Surrogate-model predictions

crystal & method & W$_{sep}$ [J m⁻²] \\
\hline
Fddd TiSi2(111) on P6/mmm MgB2(10-10) & surrogate r²SCAN+rVV10 & 3.08 \\
P63/mmc Ti2GaN(10-10) on Fd-3m YPt2(110) & surrogate r²SCAN+rVV10 & 2.11 \\